Surrogate-model predictions

compound  theory  W_sep [J/m^2]
film of orthorhombic Pd3Te2(010) on tetragonal NbAs(001)  estimated r2SCAN+rVV10  3.34
film of cubic Ti2C(111) on bcc V(100)  estimated r2SCAN+rVV10  4.83